Surrogate-model predictions

crystal & functional & remark & work of separation [J/m²] \\
\hline
Fm-3m CaTe(100) on R-3m AgScO2(01-12) & surrogate r²SCAN+rVV10 & - & 0.72 \\
Pnma HfSi(001) on Fm-3m PtIn2(111) & surrogate r²SCAN+rVV10 & - & 1.88 \\
Fm-3m VN(100) on I41/a CaZnF4(001) & surrogate r²SCAN+rVV10 & this method failed a lab check: work of separation & 0.8 \\
Pb(111)/orthorhombic perovskite-structured LaScO3(010) stack & surrogate r²SCAN+rVV10 & this method failed a lab check: a work of adhesion's change between two substrates & 1 \\
Ba3Nb2O8(01-12) (R-3m)/LiO(10-10) (P63/mmc) & surrogate r²SCAN+rVV10 & - & 0.96 \\
ZrSi2(021) (Cmcm)/Cr5B3(101) (I4/mcm) & surrogate r²SCAN+rVV10 & - & 4.22 \\
Pd(100) (Fm-3m)/LaVO4(010) (P21/c) & surrogate r²SCAN+rVV10 & this method failed a lab check: work of separation & 0.86 \\
La(0001) (P63/mmc)/Pt(111) (Fm-3m) & surrogate r²SCAN+rVV10 & - & 4.58 \\
P63/mmc Zn(0001) on Fd-3m HfW2(100) & surrogate r²SCAN+rVV10 & - & 3.57 \\
Ta(100) (Im-3m)/MnGa(001) (P4/mmm) & surrogate r²SCAN+rVV10 & - & 4.03 \\
Fm-3m Cu(111) on P6/mmm LaGa2(10-12) & surrogate r²SCAN+rVV10 & - & 2.26 \\
Fm-3m LaSe(100) on Fm-3m MgO(100) & surrogate r²SCAN+rVV10 & this method failed a lab check: work of separation & 0.45 \\
TiGa3(112) (I4/mmm)/ZrO2(110) (Pca21) & surrogate r²SCAN+rVV10 & this method failed a lab check: work of separation & 1.54 \\
F-43m GaAs(110) on C2/c GdNbO4(010) & surrogate r²SCAN+rVV10 & - & 0.34 \\
PbF2(111) (Fm-3m)/B6P(01-12) (R-3m) & surrogate r²SCAN+rVV10 & - & 1.77 \\
Co2B(211) (I4/mcm)/ScB2(11-20) (P6/mmm) & surrogate r²SCAN+rVV10 & - & 4.08 \\
Ni(111) on NiSi(210) (MnP structure) & surrogate r²SCAN+rVV10 & this method has passed no lab check, and failed one on pairs that react & 3.79 \\
Pbcn V2C(110) on P42/mnm IrO2(100) & surrogate r²SCAN+rVV10 & - & 5.95 \\
Fe(110)/MoSi-terminated A15-structured Mo3Si(001) stack & surrogate r²SCAN+rVV10 & this method has passed no lab check, and failed one on pairs that react & 4.52 \\
Ni(111)/TiAl-terminated antiperovskite-structured Ti3AlN(111) stack & surrogate r²SCAN+rVV10 & this method has passed no lab check, and failed one on pairs that react & 4.94 \\
Cmcm Pd3S(001) on Cmcm ZrSi2(010) & surrogate r²SCAN+rVV10 & - & 3.75 \\
PtSn2(110) (Fm-3m)/InSb(100) (F-43m) & surrogate r²SCAN+rVV10 & this method failed a lab check: work of separation & 0.78 \\
R-3m CdCl2(0001) on P-3m1 TiS2(0001) & surrogate r²SCAN+rVV10 & - & 0.22 \\
HfN(100) (Fm-3m)/Au(111) (Fm-3m) & surrogate r²SCAN+rVV10 & - & 2.44 \\